Predictions of a model fitted to DFT (not simulated directly).

- HfO$_{2}$ (Pbca, no. 61), H interstitial defect, under the most favorable growth conditions for the defect: ML-r2SCAN with HSE06 band edges (remark: further charges may be stable) formation energy with Fermi level in mid gap 1.13 eV